{"compound": "ScNiGa2 on Si(111), with segregated La", "method": "ML-r2SCAN with HSE06 band edges", "remark": "this method failed a lab check", "φ_Bn [eV]": 0.28}
{"compound": "Te₆₄As₃₆ glass", "method": "ML-HSE", "remark": "a learned potential made the glass", "predicted bandgap energy with band tails omitted [eV]": 1.27}
{"compound": "Ag6GeO4(SO4)", "space_group": "I41/amd", "system": "at 300 K", "method": "ML-r²SCAN", "isotopically pure lattice thermal conductivity [W/(m·K)]": 1.12}
{"compound": "Nb₃RbO₈", "space_group": "Pmmn", "method": "ML-r²SCAN", "electron effective mass [m_0]": 1.23}
{"compound": "PtLu₄Ho₂Cl₁₀", "space_group": "P1̄", "method": "ML-HSE", "remark": "4f levels left out", "predicted bandgap energy [eV]": 1.39}
{"compound": "MgO", "space_group": "P4/nmm", "system": "oxygen vacancy (V_{O}) diffusion, ion charge: -2, path: the easiest", "method": "ML-r2SCAN+rVV10 on a learned potential's paths", "activation barrier for hopping [eV]": 1.60}
{"compound": "Ta₄SiN₂", "space_group": "P6₃/mmc", "system": "(101̄1) surface plane", "method": "ML-r²SCAN", "work function [eV]": 4.01}
{"compound": "LiLa₃SiS₇", "space_group": "P6₃", "system": "S_{Si} center", "method": "ML-r2SCAN with HSE06 band edges", "remark": "further charges may be stable", "acceptor level (0/-1) above E_v [eV]": 1.87}
{"compound": "amorphous B55Ta29Te10Zr6 oxide", "method": "ML-r2SCAN+rVV10", "remark": "a learned potential made the glass", "gravimetric density [g/cm3]": 4.64}
{"compound": "NiZnSi₂O₆", "space_group": "Pbca", "system": "(100) surface plane, from the bulk band edges", "method": "ML-HSE", "E_vac − E_VBM [eV]": 7.04}
{"compound": "FeZrBC", "space_group": "P4/nmm", "system": "V_{Fe}× center, Fe-rich conditions", "method": "ML-r²SCAN", "formation energy E_f [eV]": 1.66}
{"compound": "YSi/diamond(110) stack", "method": "ML-r²SCAN", "interfacial energy [J/m²]": 3.74}